Estimated by a model fitted to DFT

1. hcp Tl(101̄0)/tetragonal Si₃Ge(110) [diamond structure (100)]: ML-r2SCAN+rVV10 (remark: this method failed a lab check: work of separation) W_sep 1.28 J/m²
2. tetragonal Ti₂N(110)/tetragonal HfO₂(101): ML-r2SCAN+rVV10 (remark: this method failed a lab check: work of separation) W_sep 2.39 J/m²